Machine-learning estimates, not calculations

Crystal	Method	Remark	Work of separation [J/m²]
rhombohedral Bi(01-12) with a hexagonal Mg(0001) overlayer	ML-estimated r2SCAN+rVV10	-	1.1
SiO2(101) (I-42d) with a rhombohedral BaNiF6(11-20) overlayer	ML-estimated r2SCAN+rVV10	-	1.31
SnSe(010) (Cmcm) with an orthorhombic PtO2(100) overlayer	ML-estimated r2SCAN+rVV10	-	1.83
cubic TaN(100) with a cubic MgAu(110) overlayer	ML-estimated r2SCAN+rVV10	-	1.69
Au(001) coating on ZrO2(110) (polar orthorhombic hafnia type)	ML-estimated r2SCAN+rVV10	this method failed a lab check: a work of adhesion's change between two substrates	1.04
hexagonal Ti5Si3(10-11) with a B2 TbMg(110) overlayer	ML-estimated r2SCAN+rVV10	-	2.34
orthorhombic PtSi(100) with a cubic SrMg(100) overlayer	ML-estimated r2SCAN+rVV10	-	2.79
cubic LaTe(100) with a trigonal PtSe2(0001) overlayer	ML-estimated r2SCAN+rVV10	-	1.25
Fm-3m HoN(100) on P-3m1 CaCd2Sb2(0001)	ML-estimated r2SCAN+rVV10	-	0.72
P63/mmc La(0001) on Cmc21 Ag2GeS3(010)	ML-estimated r2SCAN+rVV10	this method failed a lab check: work of separation	2.73
cubic Nb3Pt(100) with a C15 ScNi2(100) overlayer	ML-estimated r2SCAN+rVV10	-	4.19
cubic SrTl(111) with a perovskite Ti3AlC(100) overlayer	ML-estimated r2SCAN+rVV10	-	1.75
monoclinic Ba2ZnO3(001) with a tetragonal Cu2ZnGeS4(001) overlayer	ML-estimated r2SCAN+rVV10	-	1.11
β-Mo2N(001) with a cubic FeRh(110) overlayer	ML-estimated r2SCAN+rVV10	-	3.62
trigonal Tm2O2S(0001) with an orthorhombic AlInN2(010) [wurtzite (10-10)] overlayer	ML-estimated r2SCAN+rVV10	-	1.49
orthorhombic YSi(111) with a CsCl-type NdHg(100) overlayer	ML-estimated r2SCAN+rVV10	-	1.9
P4/nmm PaAs2(001) on I4/mmm WSi2(001)	ML-estimated r2SCAN+rVV10	-	1.7
cubic ZrIr3(100) with a rhombohedral Pd20Te7(01-12) overlayer	ML-estimated r2SCAN+rVV10	-	3.77
cubic MgAl2O4(110) with an ilmenite-type CaSnO3(10-14) overlayer	ML-estimated r2SCAN+rVV10	-	2.07
Ir(001) coating on Y-terminated aluminium diboride-type YB2(0001)	ML-estimated r2SCAN+rVV10	this method has passed no lab check, and failed one on pairs that react	5.28
cubic CoAl(110) with a hexagonal Zn(10-10) overlayer	ML-estimated r2SCAN+rVV10	-	2.59
rhombohedral RbYS2(11-20) with a rhombohedral PtTe(0001) overlayer	ML-estimated r2SCAN+rVV10	this method failed a lab check: work of separation	0.42
orthorhombic PtGe(001) with a bcc W(100) overlayer	ML-estimated r2SCAN+rVV10	-	4.3
P6/mmm ScB2(10-11) on Cmcm ZrSi2(001)	ML-estimated r2SCAN+rVV10	-	2.85